Cu₁₂AlSi₂Ge (space group P4/mmm)
functional: ML-HSE06
predicted band-gap energy: 0.00 eV

cubic LiCl (100) deposited on rhombohedral RbTbS₂ (101̄4)
functional: ML-r2SCAN+rVV10 with HSE06 band edges
remark: 4f levels left out
VBO (film relative to the substrate): -2.32 eV

Ag₅Mg (space group P6/mmm), neutral Ag vacancy (VAg), Ag-rich
functional: ML-r2SCAN
energy of formation: 0.67 eV

Ni₂YLuNa₂H₁₂ (space group F4̄3m), temperature: 300
functional: ML-r2SCAN
direction-averaged phonon thermal conductivity of the isotopically pure crystal at room temperature from the Boltzmann transport equation with r2SCAN: 5.7 W/(m·K)

Os₃Ta on a-SiO₂
functional: ML-r2SCAN
remark: a learned potential made the glass
unrelaxed work of adhesion: 1.37 J m⁻²

Zn₄Si₂O₇F₂ (space group P2₁/c), F vacancy (VF)
functional: ML-r2SCAN with HSE06 band edges
remark: further charges may be stable
(-1/0) acceptor level above the valence band: 4.50 eV

TiV8 (space group I4/mmm), (312) surface
functional: an ML model of the study of adsorption in HSE06+D4 (starting from r2SCAN's structures)
adsorption energy E_ads of OH calculated using HSE06 with the D4 dispersion correction: -2.35 eV

CuMgO₂ (space group R3̄m)
functional: ML-r2SCAN
effective mass of a hole (m*_h): 2.50 m0

tetragonal BaNb₄O₆ (001) contact on α-NaFeO2-type KBiS₂ (101̄4)
functional: ML-r2SCAN+rVV10 with HSE06 band edges
remark: this method failed a lab check
electron barrier height: -0.35 eV

Sc₃Y₂S₇ (space group C2/m)
functional: ML-HSE06
predicted band-gap energy: 0.00 eV

BaSc₂S₄O₁₂ (space group P1̄)
functional: ML-r2SCANh
ΔE_f: -2.29 eV/atom

amorphous Mo63N25Al10B2
functional: ML-r2SCAN
remark: a learned potential made the glass
mass density: 8.39 g/cm³

In₂AsP (space group I4̄2d), substitutional O impurity at the As site (OAs)
functional: ML-HSE06
remark: further charges may be stable
(0/+1) donor level above the valence band: 0.90 eV

HfB₂–AlP (001) interface
functional: ML-r2SCAN
interface energy per unit area: 1.79 J m⁻²

Rb3Zn2FeF9 (space group C2/m)
functional: ML-r2SCAN+U
average electron effective mass: 0.49 m0

amorphous Zr0.7Nb0.3O1.31N0.56 on monolayer WSe2
functional: ML-r2SCAN with hybrid band edges
remark: a learned potential made the glass; this method failed a lab check
CBO (insulator minus the semiconductor): 0.13 eV